Calculated results with some random noise added

| Crystal | Symmetry | Case | Theory | Remark | Result |
|---|---|---|---|---|---|
| wurtzite GaN | - | F in place of one N atom paired with Mg at a Ga site | approximate HSE06 | - | +1/-1 ionization level above the VBM 2.74 eV |
| HfSiO4 | I41/amd | substitutional F on the O site as a nearest neighbour of one Si atom in place of a host Hf atom | approximate HSE06 | - | ε(+1/0) referenced to the valence band edge 4.79 eV |
| monoclinic HfO2 | - | F at an O site next to a N interstitial | approximate HSE06 | F_O–N_i(-2) can rearrange into a lower defect; F_O–N_i can rearrange into a lower defect; at or just beyond a band edge in HSE06 | E(-2/-4) − E_VBM 5.5 eV |
| 4H-SiC | - | first-neighbour pair formed by the O_i defect and P substituting for C | approximate HSE06 | P_C–O_i(+1) is lower with its parts further apart; at or just beyond a band edge in HSE06 | transition level above valence band (+3/+1) 0.39 eV |
| alpha-quartz SiO2 | P3221 | Mg_Si substitutional defect and F on the O sublattice on neighbouring sites | approximate HSE06 | F_O–Mg_Si(-3) may not be converged; at or just beyond a band edge in HSE06 | thermodynamic charge transition level (-1/-3) from the valence band 7.41 eV |
| beta-Si3N4 | - | C_N-H_i complex | approximate HSE06 | - | energy of the 0/-2 transition above the valence band top 4.46 eV |
| monoclinic ZrO2 | P21/c | N replacing an O atom next to interstitial F | approximate HSE06 | N_O–F_i(+4) can rearrange into a lower defect; the host may rearrange around N_O–F_i(+4); N_O–F_i(+3) can rearrange into a lower defect; the host may rearrange around N_O–F_i(+3); N_O–F_i can rearrange into a lower defect | ε(+4/+3) above the valence band maximum 1.03 eV |